Machine-learning estimates, not calculations

P63/mcm Sc5Si3(10-10) on Pm-3m RbAu(110)
functional: estimated r²SCAN+rVV10
remark: this method failed a lab check: work of separation
ideal work of separation: 1.47 J/m2

NbB$_{2}$ (10-11) (P6/mmm)/HfRu (100) (Pm-3m) junction
functional: estimated r²SCAN+rVV10
ideal work of separation: 4.07 J/m2

Nb (100) (Im-3m)/MgSe (100) (Fm-3m) junction
functional: estimated r²SCAN+rVV10
remark: this method failed a lab check: work of separation
ideal work of separation: 1.73 J/m2

Pt (111) (Fm-3m)/NiAl (111) (Pm-3m) junction
functional: estimated r²SCAN+rVV10
ideal work of separation: 4.32 J/m2

YZn (100) (Pm-3m)/TbN (100) (Fm-3m) junction
functional: estimated r²SCAN+rVV10
remark: this method failed a lab check: work of separation
ideal work of separation: 2.63 J/m2

CuI (111)B (F-43m)/Ag$_{5}$SbS$_{4}$ (110) (Cmc2$_{1}$) junction
functional: estimated r²SCAN+rVV10
ideal work of separation: 0.45 J/m2

NdSe (100) (Fm-3m)/ZrRu (110) (Pm-3m) junction
functional: estimated r²SCAN+rVV10
ideal work of separation: 2.01 J/m2

TaIrTe$_{4}$ (001) (Pmn2$_{1}$)/SrSn$_{2}$As$_{2}$ (0001) (R-3m) junction
functional: estimated r²SCAN+rVV10
ideal work of separation: 0.36 J/m2

YSi (001) (Cmcm)/Co (10-11) (P6$_{3}$/mmc) junction
functional: estimated r²SCAN+rVV10
ideal work of separation: 2.84 J/m2

W (110) (Im-3m)/CaWO$_{4}$ (001) (I4$_{1}$/a) junction
functional: estimated r²SCAN+rVV10
remark: this method failed a lab check: work of separation
ideal work of separation: 1.53 J/m2

MnAl (001) (P4/mmm)/GeO$_{2}$ (10-10) (P3$_{1}$21) junction
functional: estimated r²SCAN+rVV10
remark: this method failed a lab check: work of separation
ideal work of separation: 2.98 J/m2

ThO$_{2}$ (110) (Fm-3m)/Sr$_{2}$TiO$_{4}$ (001) (I4/mmm) junction
functional: estimated r²SCAN+rVV10
ideal work of separation: 1.53 J/m2

ZnGa$_{2}$O$_{4}$ (110) (Fd-3m)/Ag$_{2}$SeO$_{4}$ (011) (Fddd) junction
functional: estimated r²SCAN+rVV10
ideal work of separation: 1.29 J/m2

Ca$_{4}$Bi$_{2}$O (001) (I4/mmm)/Ho$_{2}$O$_{2}$Se (0001) (P-3m1) junction
functional: estimated r²SCAN+rVV10
ideal work of separation: 0.6 J/m2

P63/mmc Er(0001) on Fm-3m SrS(100)
functional: estimated r²SCAN+rVV10
remark: this method failed a lab check: work of separation
ideal work of separation: 0.96 J/m2

LaCd (110) (Pm-3m)/Nb$_{2}$GaC (0001) (P6$_{3}$/mmc) junction
functional: estimated r²SCAN+rVV10
ideal work of separation: 2.93 J/m2

Im-3m Na(100) on Pbcn Rh2S3(010)
functional: estimated r²SCAN+rVV10
remark: this method failed a lab check: work of separation
ideal work of separation: 1.62 J/m2

R-3c AlF3(10-14) on F-43m BeS(110)
functional: estimated r²SCAN+rVV10
ideal work of separation: 1.11 J/m2

LaMg$_{2}$ (110) (Fd-3m)/Te (10-10) (P3$_{1}$21) junction
functional: estimated r²SCAN+rVV10
remark: this method failed a lab check: work of separation
ideal work of separation: 2.64 J/m2

V$_{3}$Sn (100) (Pm-3n)/CuRhO$_{2}$ (01-12) (R-3m) junction
functional: estimated r²SCAN+rVV10
remark: this method failed a lab check: work of separation
ideal work of separation: 3.14 J/m2

TiAl$_{3}$ (001) (I4/mmm)/Pd (100) (Fm-3m) junction
functional: estimated r²SCAN+rVV10
ideal work of separation: 5.86 J/m2

ZnSnP$_{2}$ (110) (I-42d)/Ga$_{2}$Se$_{3}$ (010) (Cc) junction
functional: estimated r²SCAN+rVV10
ideal work of separation: 1.41 J/m2

Ta (110) (Im-3m)/ZrO$_{2}$ (110) (Fm-3m) junction
functional: estimated r²SCAN+rVV10
remark: this method failed a lab check: work of separation
ideal work of separation: 2.2 J/m2

RbF (100) (Fm-3m)/VFeSb (110) (F-43m) junction
functional: estimated r²SCAN+rVV10
ideal work of separation: 0.55 J/m2

Fm-3m La(100) on Fm-3m Al(110)
functional: estimated r²SCAN+rVV10
ideal work of separation: 2.45 J/m2

YSi (111) (Cmcm)/Nb$_{3}$S$_{4}$ (10-10) (P6$_{3}$/m) junction
functional: estimated r²SCAN+rVV10
ideal work of separation: 1.99 J/m2

Ag$_{2}$SO$_{4}$ (011) (Fddd)/BaTiO$_{3}$ (010) (Amm2) junction
functional: estimated r²SCAN+rVV10
ideal work of separation: 1.32 J/m2

HfSe$_{3}$ (001) (P2$_{1}$/m)/KAuO$_{2}$ (011) (Pmmm) junction
functional: estimated r²SCAN+rVV10
ideal work of separation: 0.34 J/m2

Na (110) (Im-3m)/PaIr$_{3}$ (100) (Pm-3m) junction
functional: estimated r²SCAN+rVV10
ideal work of separation: 1.88 J/m2

XeF$_{3}$ (10-1) (P2$_{1}$/c)/BaSe$_{3}$ (100) (P-42$_{1}$m) junction
functional: estimated r²SCAN+rVV10
ideal work of separation: 1.49 J/m2

Co (0001) (P6$_{3}$/mmc)/MoO$_{3}$ (100) (Pnma) junction
functional: estimated r²SCAN+rVV10
remark: this method failed a lab check: work of separation
ideal work of separation: 1.44 J/m2

BaAg$_{2}$ (011) (Imma)/AgAlTe$_{2}$ (101) (I-42d) junction
functional: estimated r²SCAN+rVV10
remark: this method failed a lab check: work of separation
ideal work of separation: 0.92 J/m2